Estimates for ideal, clean interfaces

A15 Nb3Au(110)/orthorhombic GdAlO3(100) stack; ML-r²SCAN+rVV10 (remark: this method failed a lab check: work of separation); work of separation 2.5 J/m²
Fm-3m Rb2PtCl6(111) on R-3m Ba3Nb2O8(0001); ML-r²SCAN+rVV10; work of separation 0.36 J/m²
cubic Laves phase MgCu2(100)/B1 MgO(100) stack; ML-r²SCAN+rVV10 (remark: this method failed a lab check: work of separation); work of separation 0.8 J/m²
Fm-3m Cu(111) on I41md TaP(101); ML-r²SCAN+rVV10; work of separation 3.07 J/m²
trigonal Sb2Te(0001)/stannite-type Ag2ZnSnS4(001) stack; ML-r²SCAN+rVV10 (remark: this method failed a lab check: work of separation); work of separation 0.46 J/m²
Fm-3m Co2MnSi(111) on I4/m Ti5Se4(100); ML-r²SCAN+rVV10; work of separation 2.41 J/m²
P63/mmc Ti(0001) on P6/mmm VB2(10-11); ML-r²SCAN+rVV10; work of separation 5.18 J/m²
orthorhombic Pd2B(010)/hexagonal Ru2B3(10-10) stack; ML-r²SCAN+rVV10; work of separation 3.33 J/m²
B2 PrCd(100)/cubic PtAl(100) stack; ML-r²SCAN+rVV10; work of separation 2.71 J/m²
cubic SrHg(110)/sulvanite-type Cu3VSe4(110) stack; ML-r²SCAN+rVV10 (remark: this method failed a lab check: work of separation); work of separation 1.52 J/m²
rhombohedral NiS(10-11)/hexagonal Ru7B3(10-10) stack; ML-r²SCAN+rVV10; work of separation 2.88 J/m²
P6/mmm YCo5(10-10) on Pm-3m TiRe(100); ML-r²SCAN+rVV10; work of separation 5.31 J/m²
orthorhombic YF3(010)/cubic LaP(100) stack; ML-r²SCAN+rVV10; work of separation 0.54 J/m²
hexagonal Sr3GaN3(0001)/orthorhombic PbCl2(001) stack; ML-r²SCAN+rVV10; work of separation 1.01 J/m²
rhombohedral Y2C(0001)/hexagonal HfB2(10-11) stack; ML-r²SCAN+rVV10; work of separation 2.75 J/m²
rutile-type IrO2(101)/ε-Ni3N(0001) stack; ML-r²SCAN+rVV10; work of separation 3.33 J/m²